Neither calculated nor measured, every value below is a machine-learned model's estimate of what the named method would find. Some random noise has been added.

Our estimated r2SCAN estimate of the segregation energy per atom (most stable interface position minus a position inside the semiconductor) for a single Pd interstitial at the boundary between Si(001) and a film of Pd3B (remark: an idealized interface) is -1.3 eV.
If you need the interfacial segregation energy for Zr at an interstitial site at the buried interface of Al (fcc)-covered SiGe(110) (remark: an idealized interface), estimated r2SCAN gives about -1.67 eV.
The entry for Li on the B sublattice in the first coordination shell of Br at a site normally held by N in bulk hexagonal BN records the estimated HSE06 neutral binding energy (referenced to the two isolated neutral defects, positive if pairing is favoured) as about 7.88 eV.
The estimated r2SCAN result for the segregation energy per dopant atom of Ge at a site normally held by Si at the interface of Si(001) with an overlayer of amorphous Ga0.7La0.3O1.5 (remark: an idealized interface; a learned potential made the glass) is 0.3 eV.
